Output of a DFT surrogate for known or invented materials (not calculations).

[ML-r2SCAN] amorphous Co51B39Zr10 (remark: a learned potential made the glass): density = 7.48 g/cm³
[ML-r²SCAN+rVV10] a-Zr16Hf14.6Pb4.2O65.3 (remark: a learned potential made the glass): density = 7.52 g/cm³
[ML-r²SCAN+rVV10] a-GeSiSb (atomic ratio Ge:Si:Sb = 7:32:61) (remark: a learned potential made the glass): density = 5.24 g/cm³
[ML-r²SCAN+rVV10] a-Si31.7Y7.9O30.2N30.2 (remark: a learned potential made the glass): density = 3.35 g/cm³
[ML-r²SCAN+rVV10] a-SiTeSe (atomic ratio Si:Te:Se = 8:75:17) (remark: a learned potential made the glass): density = 5.22 g/cm³
[ML-r²SCAN+rVV10] amorphous Ta81Hf19 oxide (remark: a learned potential made the glass): density = 7.85 g/cm³
[ML-r²SCAN+rVV10] a-GeTeS (atomic ratio Ge:Te:S = 8:88:4) (remark: a learned potential made the glass): density = 5.54 g/cm³
[ML-r²SCAN+rVV10] a-In18.6Sn16.4Si1.5O63.6 (remark: a learned potential made the glass): density = 6.59 g/cm³
[ML-r²SCAN+rVV10] a-Hf16.37Ta11.56La3.21Al0.96O67.9 (remark: a learned potential made the glass): density = 8.42 g/cm³
[ML-r²SCAN+rVV10] amorphous B50Ca28Al11Zn11 oxide (remark: a learned potential made the glass): density = 2.87 g/cm³
[ML-r²SCAN+rVV10] a-SiSbSe (atomic ratio Si:Sb:Se = 30:11:59) (remark: a learned potential made the glass): density = 3.64 g/cm³
[ML-r2SCAN] amorphous NiYCoMo alloy (atomic ratio Ni:Y:Co:Mo = 46:23:16:15) (remark: a learned potential made the glass): density = 7.60 g/cm³
[ML-r²SCAN+rVV10] a-Nb15.7Ta6.5Ti5.6Zr1.8O70.4 (remark: a learned potential made the glass): density = 5.03 g/cm³
[ML-r²SCAN+rVV10] a-GeSbSeS (atomic ratio Ge:Sb:Se:S = 18:16:59:7) (remark: a learned potential made the glass): density = 4.44 g/cm³
[ML-r²SCAN+rVV10] a-In23.2Ga11Zn4.9Zr1.6O59.3 (remark: a learned potential made the glass): density = 6.29 g/cm³
[ML-r²SCAN+rVV10] a-Ta27Si3.7O58.2N11.1 (remark: a learned potential made the glass): density = 7.40 g/cm³
[ML-r²SCAN+rVV10] a-Sc14.6Ge12.7Ga10.1O62.5 (remark: a learned potential made the glass): density = 4.39 g/cm³
[ML-r2SCAN] amorphous MoAlSi alloy (atomic ratio Mo:Al:Si = 71:8:21) (remark: a learned potential made the glass): density = 8.33 g/cm³
[ML-r²SCAN+rVV10] a-Al23.7Hf9.2La5.3O61.8 (remark: a learned potential made the glass): density = 5.47 g/cm³
[ML-r²SCAN+rVV10] a-In25.7Te8.1Al4.6O61.6 (remark: a learned potential made the glass): density = 6.21 g/cm³
[ML-r²SCAN+rVV10] a-GeAsTeSe (atomic ratio Ge:As:Te:Se = 28:26:16:30) (remark: a learned potential made the glass): density = 4.79 g/cm³
[ML-r²SCAN+rVV10] a-Si32.8B7.7O24.4N35.1 (remark: a learned potential made the glass): density = 2.65 g/cm³
[ML-r²SCAN+rVV10] a-La32.1Ta5.7O62.3 (remark: a learned potential made the glass): density = 6.61 g/cm³
[ML-r²SCAN+rVV10] a-B30.4Ti9.1O53.8N6.7 (remark: a learned potential made the glass): density = 2.46 g/cm³